ML-r2SCAN gives the (102) facet of LuBi2O4I (P4/mmm) (from the bulk band edges) an E_vac − E_VBM of 5.77 eV.